Calculated results with some random noise added

When a magnesium dopant on a titanium site next to hydrogen in an interstitial position in anatase titania [I4_1/amd] is calculated with approximate HSE06 (remark: the host may rearrange around Mg_Ti–H_i(+2); the host may rearrange around Mg_Ti–H_i(+1)), the (2+/+) level's depth below the conduction band minimum is 3.39 eV. We ran approximate HSE06 on a tin-vacancy complex in diamond (carbon) and found that its (+/0) level's depth below the conduction band minimum is 4.66 eV. When a lithium dopant on a zinc site next to a nitrogen dopant on an oxygen site in wurtzite zinc(II) oxide is calculated with approximate HSE06 (remark: at or just beyond a band edge in HSE06), the (-/2-) level's depth below the conduction band minimum is -0.82 eV. We ran approximate HSE06 on a zinc dopant on an aluminum site in alpha-aluminum oxide [R-3c] and found that its (+/0) level's depth below the conduction band minimum is 6.99 eV.